Machine-learning estimates, not calculations

{"formula": "Rh(001) deposited on NaCl(001)", "xc": "surrogate r2SCAN+rVV10", "remark": "this method failed a lab check: a work of adhesion's change between two substrates", "reversible work per unit area to separate the interface into two free surfaces [J/m2]": 0.6}
{"formula": "Cr(100)/RuGa2(010) stack", "xc": "surrogate r2SCAN+rVV10", "remark": "this method failed a lab check: work of separation", "work per unit area to separate the interface into two free surfaces [J/m2]": 2.9}
{"formula": "Ru(0001)/ZnPdF6(0001) stack", "xc": "surrogate r2SCAN+rVV10", "remark": "this method failed a lab check: work of separation", "work per unit area to separate the interface into two free surfaces [J/m2]": 3}
{"formula": "YN(100)/rhombohedral Ga2O3(10-11) stack", "xc": "surrogate r2SCAN+rVV10", "work per unit area to separate the interface into two free surfaces [J/m2]": 1.7}
{"formula": "cubic TaN(100)/Pt3Si(10-1) stack", "xc": "surrogate r2SCAN+rVV10", "work per unit area to separate the interface into two free surfaces [J/m2]": 2.8}
{"formula": "Pnma Nb2C(201) on Cmcm CsCuO(110)", "xc": "surrogate r2SCAN+rVV10", "remark": "this method failed a lab check: work of separation", "work per unit area to separate the interface into two free surfaces [J/m2]": 1.4}
{"formula": "TiAl(101) deposited on C54-type TiSi2(010)", "xc": "surrogate r2SCAN+rVV10", "remark": "this method has passed no lab check, and failed one on pairs that react", "reversible work per unit area to separate the interface into two free surfaces [J/m2]": 3.3}
{"formula": "SmRh(111)/MoSi2(101) stack", "xc": "surrogate r2SCAN+rVV10", "work per unit area to separate the interface into two free surfaces [J/m2]": 3.8}